Properties predicted by machine learning (not first-principles results)

ML-r²SCAN predicts that a-As34Sb28Zn12S26 (remark: a learned potential made the glass) has an ε(0) of 23.5.
ML-r²SCAN predicts that trigonal Hf9Ir5S16Te4 in P-3 has a ΔHf of -1.29 eV atom⁻¹.
ML-r²SCAN predicts that monoclinic CrIn5Lu6O18 in Cm has an electron effective mass m* of 0.40 m_e.
ML-HSE gives Ac5Tb3ZnS13 in Cmcm a static dielectric constant of 18.0.